A fitted model's guesses for possibly hypothetical materials (not calculations).

Task: estimate the ML model of a dielectric-dependent hybrid with spin–orbit coupling result for KTa0.5Nb0.5O3/Ba0.5Sr0.5Zr0.75Sn0.25O3 on KTaO3(001) (remark: this method failed a lab check).
Answer: E_v(KTa0.5Nb0.5O3) - E_v(Ba0.5Sr0.5Zr0.75Sn0.25O3) 0.3 eV

Q: What does ML-DFT-r2SCAN give for amorphous C45B20Si20N15 at 2.971 g/cm³ (remark: a learned potential made the glass)?
A: The static dielectric constant is 12.